Output of a DFT surrogate for known or invented materials (not calculations):

When trigonal Al₂Ba₃O₈Zr (01-12) [P-3m1] (from the bulk band edges) is calculated with ML-HSE06, the ionization potential is 5.98 eV. We ran ML-HSE06 on the (101) surface of C4H16Cd2O15S [P212121] (from the bulk band edges) and found that its ionization potential is 7.75 eV. We ran ML-HSE06 on the (010) surface of BeSeO3 [Pbca] (from the bulk band edges) and found that its ionization potential is 8.01 eV. We ran ML-HSE06 on the (111) surface of AgZnNiF6 [C2/c] (from the bulk band edges) and found that its ionization potential is 8.47 eV. When the (001) surface plane of monoclinic scandium orthotantalate (ScTaO₄) [P2/c] (from the bulk band edges) is calculated with ML-HSE06, the ionization potential is 8.26 eV. We ran ML-r²SCAN on tetragonal CoLa₂O₅Pd (101) [P4/mbm] (from the bulk band edges) and found that its ionization potential is 4.28 eV. When monoclinic P₂S₈Zn₃ (101) [C2] (from the bulk band edges) is calculated with ML-HSE06, the ionization potential is 6.83 eV. When monoclinic NaO₁₅Sn₂TaTi₄ (110) [C2] (from the bulk band edges) is calculated with ML-r²SCAN, the ionization potential is 7.58 eV. We ran ML-HSE06 on orthorhombic Ca₂N₅NbW (010) [Cmc2₁] (from the bulk band edges) and found that its ionization potential is 6.38 eV. We ran ML-HSE06 on monoclinic As₂LuO₈Rb₃ (30-1) [Cm] (from the bulk band edges) and found that its ionization potential is 6.92 eV. We ran ML-HSE06 on orthorhombic S₂ScSeSm (010) [Pna2₁] (from the bulk band edges) (remark: 4f levels left out) and found that its ionization potential is 6.47 eV. We ran ML-HSE06 on the (110) surface of HfTiO4 [I41md] (from the bulk band edges) and found that its ionization potential is 8.46 eV. We ran ML-r²SCAN on rhombohedral F₄La₄O₂SeTe (0001) [R-3m] (from the bulk band edges) and found that its ionization potential is 4.13 eV. We ran ML-HSE06 on orthorhombic AuBaPS₄ (101) [Pnma] (from the bulk band edges) and found that its ionization potential is 5.66 eV. When triclinic AuClO₃Se (011) [P-1] (from the bulk band edges) is calculated with ML-HSE06, the ionization potential is 8.35 eV. We ran ML-r²SCAN+rVV10 on tetragonal In₂LiPSe₂ (116) [I-4m2] (from the bulk band edges) and found that its ionization potential is 5.77 eV. When the (10-14) surface of MgGeO2 [R-3m] (from the bulk band edges) is calculated with ML-HSE06, the ionization potential is 4.48 eV. We ran ML-r²SCAN on rhombohedral Ba₃Ca₈O₁₉Sc₄ (2-1-13) [R-3] (from the bulk band edges) and found that its ionization potential is 4.28 eV. When the (310) surface plane of orthorhombic yttrium titanium tantalum oxide (YTiTaO₆) [Pna2₁] (from the bulk band edges) is calculated with ML-r²SCAN, the ionization potential is 7.41 eV. We ran ML-HSE06 on the (001) surface of PO2 [Pbcn] (from the bulk band edges) and found that its ionization potential is 8.35 eV. We ran ML-r²SCAN+rVV10 on rhombohedral Cl₂OSe₂ (0001) [R-3m] (from the bulk band edges) and found that its ionization potential is 6.54 eV. We ran ML-HSE06 on the (11-20) surface of Cu3TeS3Cl [R3m] (from the bulk band edges) and found that its ionization potential is 6.05 eV. We ran ML-HSE06 on tetragonal O₉Ta₂VZn₂ (100) [I4cm] (from the bulk band edges) and found that its ionization potential is 7.42 eV. We ran ML-r²SCAN on orthorhombic KMnSb (311) [Fmmm] (from the bulk band edges) and found that its ionization potential is 3.58 eV.